Surrogate-model predictions

wurtzite GaN (space group P63mc), Zr_Ga substitution next to Zr in place of one Ga atom by ML-predicted HSE06 (remark: shallow levels aren't counted) => transition level above valence band (+2/+1) 2.92 eV
β-Ga2O3, nearest-neighbor pair of a Cl atom at an interstitial site and a Ca atom occupying a Ga site by ML-predicted HSE06 (remark: shallow levels aren't counted) => location of ε(+2/+1) above the valence band edge 0.35 eV